Wherever a method is named below, the value is a machine-learned estimate of what it would give, not a calculation or measurement. Some random noise has been added.

Note on Sb(0001) on B-ended ZrB2(0001) (aluminium diboride structure) with F at 8.7 atoms per nm² where the two meet (remark: this method has passed no lab check, and failed one on pairs that react): relaxed work of separation with surrogate r2SCAN+rVV10 is 0.8 J/m².
With exchange and correlation described by surrogate r2SCAN+rVV10, the relaxed separation work (lower of the values for leaving the impurity on the film or on the substrate) for the La(001)-on-B-ended TiB2(0001) (aluminium diboride structure) interface carrying 5.3e14 atoms/cm² of B (remark: this method has passed no lab check, and failed one on pairs that react) is 4.1 J/m².
For the Sb(0001)/cubic perovskite-type KMgF3(110) boundary decorated with 3.0 atoms/nm² of C (remark: this method failed a lab check: a work of adhesion's change between two substrates), the surrogate r2SCAN+rVV10 work of separation (relaxed separated slabs minus the joined interface, per unit area, with the impurity on its preferred side) is 0.34 J/m2.
What does surrogate r2SCAN give for the interfacial work of separation of the Cd(0001)/Al2O3(100) (β-gallia structure) junction incorporating 0.85 ML of C (remark: not checked against measurements)? 0.1 J/m2.
With exchange and correlation described by surrogate HSE06, the pair binding energy (neutral charge states, negative if unbound) for substitutional As on the C site paired with a single Cd atom replacing Si at nearest-neighbour distance in 3C-SiC is 1.8 eV.
The surrogate HSE06 prediction for the neutral binding energy (referenced to the two isolated neutral defects, positive if pairing is favoured) of a defect pair in Al2O3 (C2/m) with N substituting for O next to one In atom in place of a host Al atom is about -0.01 eV.
